Q: What does ML-HSE06 with spin-orbit coupling where it matters, over all directions give for monoclinic LiOsCl6 (C2/m)?
A: The CBM effective mass is 3.6 mₑ.

Task: estimate the ML-r2SCAN result for BaSrMg13Al4 (C2).
Answer: E_f -0.08 eV atom⁻¹

Q: What does ML-r2SCAN give for KTm(MoO4)2·H2O (P21/c)?
A: The CBM effective mass is 6.0 mₑ.

Q: What does ML-DD-RSH-CAM give for V_Ag in hexagonal La3AgThS7 (P6_3) (remark: further charges may be stable)?
A: The (+1/0) charge transition level above the VBM is 0.56 eV.

Task: estimate the ML-r2SCAN with HSE06 band edges result for Sc3CoC4/AlGaN2(0001) (remark: this method failed a lab check).
Answer: electron barrier height 0.95 eV

Task: estimate the ML-HSE06+SOC result for the InP/Al0.625Ga0.375As0.5625Sb0.4375 heterojunction on In0.125Ga0.875As(001) (remark: this method failed a lab check).
Answer: valence band step from Al0.625Ga0.375As0.5625Sb0.4375 to InP -0.61 eV

Task: estimate the ML-r2SCAN+rVV10 with HSE06 band edges result for a Pmn2_1 WTe2(001)/I-42d AgAlTe2(101) stack (remark: this method failed a lab check).
Answer: electron barrier height 1.30 eV

Task: estimate the ML-r2SCAN+rVV10 with HSE06 band edges result for a Zn(0001)/rock salt-type LiCl(001) stack.
Answer: electron barrier height 3.94 eV

Q: What does ML-r2SCAN+rVV10 give for a Ba(110)/rutile-type MgF2(100) stack (remark: this method failed a lab check)?
A: The interface separation energy is 0.50 J m-2.

Q: What does ML-r2SCAN with HSE06's shift give for a-Sb-Se-Ge (33 at.% Se and 12 at.% Ge, balance Sb) (remark: a learned potential made the glass; this method failed a lab check)?
A: The predicted Tauc-plot optical bandgap is 0.39 eV.

Q: What does ML-HSE06+SOC give for the GaAs0.9375P0.0625/In0.0625Ga0.9375As0.375Sb0.625 heterojunction on InP(001) (remark: this method failed a lab check)?
A: The conduction band step from GaAs0.9375P0.0625 to In0.0625Ga0.9375As0.375Sb0.625 is 0.26 eV.

Q: What does ML-HSE06 give for triclinic AgTl8(PF6)7F6 (P1)?
A: The predicted band-gap energy is 4.46 eV.

Task: estimate the ML-HSE06 result for PtGa2Te3 (C2/m).
Answer: ion-clamped dielectric constant 11.0

Q: What does ML-r2SCAN give for amorphous lanthanum hafnium oxide (La0.77Hf0.23O1.615) (remark: a learned potential made the glass)?
A: The static dielectric constant ε0 is 25.1.

Q: What does ML-r2SCAN+rVV10 give for monoclinic Cs2Y2PaSe6 (C2/m)?
A: The E_f is -1.95 eV atom⁻¹.

Task: estimate the ML-r2SCAN with HSE06 band edges result for ErS on Si(110) (remark: this method failed a lab check; 4f levels left out).
Answer: electron barrier height 0.74 eV